Surrogate-model predictions for possibly hypothetical materials.

ML-r²SCAN run on cubic HfNiRu₂B (Fd3̄m) finished: ωp = 2.82 eV
ML-r²SCAN run on monoclinic ordered Sr₂Mn₄Al₉.₅In₁.₅ (Pm) finished: ωp = 1.97 eV
ML-r2SCAN+rVV10 run on amorphous Ca₀.₁₉Te₀.₅₆S₀.₂₅ (remark: a learned potential made the glass) finished: E = 24.0 GPa
ML-r²SCAN run on BeSO3 (P21/c) finished: effective mass of electrons = 2.41 m0
ML-r2SCAN, quasi-harmonic to first order run on cubic Mg₃Al₂N (P4₁32) finished: direction-averaged linear expansion coefficient αL(300 K) computed with the r2SCAN functional = 14.8 10⁻⁶/K
ML-r2SCAN+U+rVV10 run on triclinic BiSO₄·5H₂O (P1̄) (remark: without LO-TO splitting) finished: highest optical phonon frequency at Γ = 3653 1/cm
ML-r²SCAN run on monoclinic Ag₂Ba₂O₇ (C2/m) finished: effective mass of electrons = 2.11 m0
ML-HSE06 run on triclinic Na₃Bi₄O₁₂ (P1̄) finished: estimated bandgap = 1.83 eV